Estimates for ideal, clean interfaces

P6/mmm YCu5(10-10) on P6222 NbGe2(10-11) was studied in estimated r2SCAN+rVV10, where its work of separation (WoS) equals 2.63 J m-2.